BaSrTi$_{2}$Te$_{6}$ (F$\bar{4}$3m) by ML-r2SCANh (remark: without LO-TO splitting) -> highest Γ-point phonon frequency 246 cm-1
Hf$_{2}$IrB$_{2}$ (P4/mbm) by ML-r2SCAN (remark: without LO-TO splitting) -> highest Γ-point phonon frequency 649 cm-1